Estimates for ideal, clean interfaces

With ML-r²SCAN+rVV10, we obtain for V(110) on Zr-ended SrZrO3(010) (orthorhombic perovskite structure) (remark: this method failed a lab check: a work of adhesion's change between two substrates) an interfacial cleavage energy of 2.1 J m⁻².

Calculations on Fm-3m Ir(100) on Pm-3m Na3OCl(110) with ML-r²SCAN+rVV10 (remark: this method failed a lab check: work of separation) yield a work of separation (WoS) of 0.76 J m⁻².

Calculations on the rhombohedral alumina(0001)/lithium sulfide (111) interface with ML-r²SCAN+rVV10 yield a work of separation (WoS) of 1.71 J m⁻².

Calculations on the beryllium(0001)/dinickel silicide (100) (Co2Si structure) interface with ML-r²SCAN+rVV10 (remark: this method has passed no lab check, and failed one on pairs that react) yield an interfacial cleavage energy of 3.19 J m⁻².

Calculations on the CuPd(110)/hafnium silicate (100) (zircon structure) interface with ML-r²SCAN+rVV10 (remark: this method failed a lab check: a work of adhesion's change between two substrates) yield an interfacial cleavage energy of 1.02 J m⁻².

Calculations on Pm-3m Sc3InN(110) on P213 PdGa(110) with ML-r²SCAN+rVV10 yield a work of separation (WoS) of 3.03 J m⁻².

Calculations on the ruthenium(0001)/bismuth oxychloride (001) interface with ML-r²SCAN+rVV10 (remark: this method failed a lab check: work of separation) yield a work of separation (WoS) of 0.6 J m⁻².

With ML-r²SCAN+rVV10, we obtain for the LaZn5(10-10)/indium(110) interface a work of separation (WoS) of 1.8 J m⁻².